Note: every value here is a machine-learned estimate of the named method's result; none was calculated or measured. Some random noise has been added.

Entry for a substitutional strontium impurity at the silicon site adjacent to interstitial carbon (Sr_{Si}–Cᵢ) in zinc blende Si₀.₅Ge₀.₅ (ordered arrangement of the alloy atoms): surrogate HSE pair binding energy for neutral defects (positive if bound) = 1.34 eV.
With surrogate HSE, the E_bind (neutral pair from neutral constituents, positive = bound) for Ca on Ge's site next to Hf on Si's site in zinc-blende SiGe (F-43m, an ordered alloy) is 2.2 eV.
Here the E_b (neutral pair from neutral constituents, energy cost of separating the pair) for a vacancy of Si next to W on Si's site in diamond cubic Si (Fd-3m) is given by surrogate HSE as 2.7 eV.
The surrogate HSE number for the pairing energy (isolated defects minus complex) for neutral pair from neutral constituents of the B_{i}–Hf_{i} complex in Si-I is 2.06 eV.
